Formula  Symmetry  System  Theory  Remark  Result
P6422 TaSi2(0001)/Pna21 MgGeN2(010) contact  -  -  ML-r2SCAN+rVV10 with HSE06 band edges  this method failed a lab check  electron injection barrier 1.5 eV
LaBaGeO5  Aem2, #39  -  ML-r2SCAN+U and HSE06  -  high-frequency relative permittivity 3.4
C12H13BrO3  P21  -  ML-r²SCAN  -  static dielectric constant 3.8
amorphous V42Si31Y27 oxynitride with 7% N  -  -  ML-r²SCAN  a learned potential made the glass  formation energy E_f -2.9 eV/atom
Pm-3m TiRu(111)/Fm-3m NaF(100) interface  -  -  ML-r2SCAN+rVV10  this method failed a lab check  work per unit area to separate the interface into two free surfaces 0.8 J/m2
Ac2Ge2O7  P41212, #92  (101)-oriented surface, from the bulk band edges  ML-r²SCAN  -  ionization potential (IP) 6.3 eV
amorphous silicon tantalum yttrium oxynitride (Ta/(Si+Ta+Y) = 0.19, Y/(Si+Ta+Y) = 0.07, N/(N+O) = 0.33)  -  -  ML-r²SCAN  a learned potential made the glass  formation energy E_f -2.3 eV/atom
amorphous Sb73Al20Y7 oxynitride with 29% N  -  -  ML-HSE  a learned potential made the glass  estimated Eg including tail states 2.8 eV
GaP  F-43m  Cr on Ga's site  ML-HSE  further charges may be stable  E(-/0) - E_VBM 1.1 eV
Ba2Ca2SiP8  I-42d  -  ML-r²SCAN  -  enthalpy of formation -0.9 eV/atom
P42/mnm TiO2(110) on P63/mmc MoTe2(0001)  -  -  ML-r2SCAN+rVV10  this method failed a lab check  work per unit area to separate the interface into two free surfaces 0.3 J/m2
Sr2ZnGe2O7 melilite  -  germanium–zinc anti-site defect pair, charge: 0  ML-r²SCAN  -  defect formation energy E_form of a closely spaced antisite pair 1.4 eV